Approximate values: calculated results with some random noise added.

For a vacancy–zinc defect pair (VP–ZnIn) in zinc-blende InP (F-43m), the metastable (+2/+1) level's depth below the conduction band minimum expected from approximate hybrid DFT (HSE06) is about 0.47 eV.
Next is an aluminum–aluminum defect pair (AlGa–AlGa) in wurtzite GaN (P63mc), where approximate hybrid DFT (HSE06) puts the pairing energy for Fermi level in the middle of the gap (energy cost of separating the pair) at about -0.33 eV.
For the pairing energy for Fermi level in the middle of the gap (energy cost of separating the pair) for a vacancy–molybdenum defect pair (VS–MoW) in tungstenite (WS2) (P63/mmc), the approximate hybrid DFT (HSE06) value is about -0.20 eV.
At the approximate DFT (r2SCAN) level, the unrelaxed work of adhesion for the amorphous zirconia/BiLu interface (remark: a learned potential made the glass) is about 2.43 J m-2.
